Within ML-r²SCAN, Zr2TiGa2 in Cmmm is found to have a ρλ figure of merit along the worst transport axis of 33.9 ×10⁻¹⁶ Ω m². Within ML-r²SCAN, Co4GeGa2As in P-6m2 is found to have a ρλ figure of merit along the worst transport axis of 32.7 ×10⁻¹⁶ Ω m². Ca5Ir2Ag in Pbam was studied in ML-r²SCAN, where its ρλ figure of merit along the worst transport axis equals 42.5 ×10⁻¹⁶ Ω m². MoNiSbO in P4/nmm was studied in ML-r²SCAN, where its ρλ figure of merit along the worst transport axis equals 95 ×10⁻¹⁶ Ω m². palladium monoselenide in P4/nmm was studied in ML-r2SCAN+rVV10, where its ρλ figure of merit along the worst transport axis equals 44.7 ×10⁻¹⁶ Ω m². Y7TlSe5 in Cmcm was studied in ML-r²SCAN, where its ρλ figure of merit along the worst transport axis equals 41.2 ×10⁻¹⁶ Ω m². Mg3Rh3CuGa2 in P-62m was studied in ML-r²SCAN, where its ρλ figure of merit along the worst transport axis equals 19.9 ×10⁻¹⁶ Ω m². Within ML-r²SCAN, Hf4RhCu in P4/mmm is found to have a ρλ figure of merit along the worst transport axis of 33.8 ×10⁻¹⁶ Ω m². Within ML-r²SCAN, GaCrBe6 in P4/mmm is found to have a ρλ figure of merit along the worst transport axis of 27.2 ×10⁻¹⁶ Ω m². LaPt2SnP in P4/nmm was studied in ML-r²SCAN, where its ρλ figure of merit along the worst transport axis equals 28.5 ×10⁻¹⁶ Ω m². Sc4AuSb in Pm was studied in ML-r²SCAN, where its ρλ figure of merit along the worst transport axis equals 86 ×10⁻¹⁶ Ω m². Within ML-r²SCAN, WRh4Ir2 in C2/m is found to have a ρλ figure of merit along the worst transport axis of 10.6 ×10⁻¹⁶ Ω m². LiRh5Pd2 in I4/mmm was studied in ML-r²SCAN, where its ρλ figure of merit along the worst transport axis equals 9.5 ×10⁻¹⁶ Ω m². ErVSi2Mo10 in C2/m was studied in ML-r²SCAN, where its ρλ figure of merit along the worst transport axis equals 21.3 ×10⁻¹⁶ Ω m². Within ML-r²SCAN, CaTi4Al5 in P4/mmm is found to have a ρλ figure of merit along the worst transport axis of 70 ×10⁻¹⁶ Ω m². Ti2MnIr2AuAl2 in P-4m2 was studied in ML-r²SCAN, where its ρλ figure of merit along the worst transport axis equals 24.2 ×10⁻¹⁶ Ω m².